Machine-learning estimates, not calculations

C occupying one Ce site and the Li-on-Ce substitution side by side in ceria (CeO2) [Fm-3m] was studied in ML-predicted HSE06 (remark: shallow levels aren't counted), where its energy of the +1/0 transition above the valence band top equals 0.96 eV.
Within ML-estimated HSE06, Cl on O's site next to a vacancy of Mg in rock-salt MgO (remark: shallow levels aren't counted) is found to have a (+2/+1) level measured from the valence band maximum of 0.12 eV.